- MnBi₃Cr₃SnO₁₂ (Pmmm, orthorhombic): ML-r2SCAN+U estimated dE_g/d ln V 0.6 eV
- Cu₂CdGeSe₂S₂ (C2, monoclinic): ML-DFT (r2SCAN) estimated dE_g/d ln V -3.6 eV
- BaSn₃O₄ (Pm, monoclinic): ML-r2SCAN+rVV10 estimated dE_g/d ln V 2.4 eV
- Ba₄ZnSe₅ (C2/m, monoclinic): ML-r2SCAN+rVV10 estimated dE_g/d ln V 1.9 eV
- Sr₁₂ZrGe₃F₄₀ (C2/m, monoclinic): ML-DFT (r2SCAN) estimated dE_g/d ln V -2.0 eV
- C10H11CoNO8 (P21/c): ML-r2SCAN+rVV10 estimated dE_g/d ln V 1.4 eV
- HgMgTe₂ (P4̄m2, tetragonal): ML-r2SCAN+rVV10 estimated dE_g/d ln V -3.2 eV
- MgLaPTe (R3m, rhombohedral): ML-r2SCAN+rVV10 estimated dE_g/d ln V 1.8 eV
- SrMg₂V₂O₈ (I4₁/acd, tetragonal): ML-DFT (r2SCAN) estimated dE_g/d ln V -0.8 eV
- CsMnCrF₆ (Imma, orthorhombic): ML-r2SCAN+U estimated dE_g/d ln V 1.6 eV
- C22H30FeO4 (P-1): ML-r2SCAN+rVV10 estimated dE_g/d ln V -0.4 eV
- RaRh₂(As₂O₇)₂ (P1̄, triclinic): ML-DFT (r2SCAN) estimated dE_g/d ln V -2.3 eV
- MnTi₃O₈ (P6₃mc, hexagonal): ML-r2SCAN+U estimated dE_g/d ln V -3.7 eV
- Cu₆TaVSe₈ (P4̄m2, tetragonal): ML-DFT (r2SCAN) estimated dE_g/d ln V 0.0 eV
- Pb₂PdI₆ (P2₁/c, monoclinic): ML-r2SCAN+rVV10 estimated dE_g/d ln V 1.7 eV
- MgZnCr(AsO₄)₂ (P1̄, triclinic): ML-r2SCAN+U estimated dE_g/d ln V 1.1 eV
- In₈W₇Se₁₄S₈ (R3, rhombohedral): ML-DFT (r2SCAN) estimated dE_g/d ln V 0.1 eV
- C₆H₁₆CaN₂O₁₁ (C2/c, monoclinic): ML-r2SCAN+rVV10 estimated dE_g/d ln V 0.9 eV
- SrZn₂O₃ (Cmmm, orthorhombic): ML-DFT (r2SCAN) estimated dE_g/d ln V -2.9 eV
- rankinite (Ca₃Si₂O₇): ML-DFT (r2SCAN) estimated dE_g/d ln V -4.4 eV
- (Cl₃)(AsF₆) (P2₁/c, monoclinic): ML-r2SCAN+rVV10 estimated dE_g/d ln V 0.0 eV
- MnCrSe₂O₅ (P2₁/c, monoclinic): ML-DFT (r2SCAN) estimated dE_g/d ln V 0.3 eV
- NaCrCl4 (C2/c): ML-r2SCAN+U+rVV10 estimated dE_g/d ln V 0.3 eV